Estimates, from a fitted model

ML-estimated Debye temperature [K]:
Mg$_{1.8}$Ba$_{1.2}$Al$_{2}$Si$_{3}$O$_{12}$, 630
Al$_{2}$TaSe$_{4}$, 210
CeRb$_{2}$, 76
Lu2NiGa3, 290
Yb3Ni, 140
CdCu, 230
LaW$_{2}$C$_{2}$, 340
Mg2SbMo5P, 350
LaCoSn$_{5}$, 240
FZrSe$_{2}$, 230
Cs$_{6}$ZnS$_{4}$, 140
CuWSeO, 220
N2SeZr2, 460
SrPr$_{2}$Zn$_{3}$PdO$_{9}$, 410
intermetallic NdAl₁.₇Sn₀.₃Au₂, 250
GdVRuO, 320
Ti$_{6}$FePt$_{5}$, 270
CaAg$_{4}$Sb$_{2}$, 160
CeSi$_{3}$Cr, 370
Mn$_{2.15}$Ir$_{3.5}$Ru$_{1.5}$B$_{2}$, 340
Li$_{0.3}$TaS$_{1.5}$Se$_{0.5}$, 240
NbZnPt, 310
YTi$_{6}$Ga$_{6}$, 430
HfTlNi$_{2}$, 240